Please note that all values here are machine-learned estimates of the indicated method's results, not actual calculations or measurements. Some random noise has been added.

The value we adopt for the ML-estimated r2SCAN+rVV10 impurity-modified work of separation of C-terminated WC(0001) coated with Ru(0001), with a sheet density of 9.6e14 C atoms per cm² at the boundary (remark: this method has passed no lab check, and failed one on pairs that react) is about 3.1 J/m2.
ML-estimated HSE06 | the complex formed by an Al-for-Ge substitution and a Se-for-Si substitution (Al_Ge–Se_Si) in zinc blende GeSi (chemically ordered alloy) | pairing energy (energy released on pairing) for neutral defects | about 1.90 eV
The ML-estimated HSE06 prediction for the pairing energy (neutral pair from neutral constituents, energy released on pairing) of a Cl–Nb defect pair (Cl_i–Nb_i) in cassiterite (SnO2) is 3.84 eV.
Applied to B-terminated ScB2(0001) covered first with 3.3e14 atoms/cm² of F and then with Os(0001) (remark: this method has passed no lab check, and failed one on pairs that react), ML-estimated r2SCAN+rVV10 gives the work of separation as about 4.3 J/m2.
System: a complex of O incorporated on the S sublattice and interstitial S in zinc blende ZnS; functional: ML-estimated HSE06; pair binding energy (neutral pair from neutral constituents, positive = bound): about 1.45 eV.
In the case of Ru(0001) on baddeleyite-structured HfO2(-111) with Cl impurities at 4.6e14 cm⁻² between them (remark: this method failed a lab check: a work of adhesion's change between two substrates), the film-substrate work of separation (including relaxation, with the impurity remaining on the surface where it is more stable) from ML-estimated r2SCAN+rVV10 is 0.55 J/m2.
Going by ML-estimated HSE06, the binding energy (positive if they attract) (between neutral defects) for Ag on Ga's site next to Cu on Ga's site in zinc-blende GaP (F-43m) should be 0.06 eV.
At the ML-estimated HSE06 level, the cluster binding energy (isolated neutral vacancy and dopants minus the neutral cluster) for the AsBV complex in diamond-cubic Ge (Fd-3m) is 1.7 eV.
The predicted binding energy E<sub>b</sub> for neutral pair from neutral constituents (positive if bound) for the (Fe<sub>i</sub> + V<sub>Te</sub>) complex in cubic zinc telluride, using ML-estimated HSE06, is 1.6 eV.
Note that the ML-estimated r2SCAN interfacial work of separation (both surfaces relaxed, impurity retained by the one that binds it more strongly) for an overlayer of Pd(111) on VB(111) with 6.7 Si atoms per square nanometre at the buried interface (remark: not checked against measurements) is 2.4 J/m2.
For the interstitial detachment energy (cost of moving the added interstitial far from the cluster, all species neutral) for the Ti interstitial held at the vacancy-centred N4V cluster in Si-I, the ML-estimated HSE06 value is about 1.03 eV.
As for the vacancy-Hf pair (Va_Si–Hf_Si) in 3C-CSi (F-43m, cubic), the binding energy (positive if they attract) (between neutral defects) with ML-estimated HSE06 comes out at about 0.30 eV.
Density functional theory with ML-estimated r2SCAN puts the interfacial segregation energy for Zr at an interstitial site at the buried interface of Hf2Cu (relaxed from COD 1524980)-covered Si(100) (remark: an idealized interface) at -3.17 eV.
[ML-estimated HSE06] The pairing energy for neutral defects (positive means attraction) for interstitial Au next to interstitial H in C (Fd-3m) is about 2.6 eV.
The value we adopt for the ML-estimated r2SCAN interfacial segregation energy (energy at the preferred interface site, taking the semiconductor interior as zero) of Co at an interstitial site at the plane of contact between NbNi3 (relaxed from COD 1522733) and Ge(111) (remark: an idealized interface) is -1.64 eV.
For a system consisting of an As-for-Sc substitution complexed with a Li interstitial (As_Sc–Li_i) in cubic Sc2O3 (Ia-3), the ML-estimated HSE06 Eb (neutral pair from neutral constituents, energy released on pairing) is 1.4 eV.
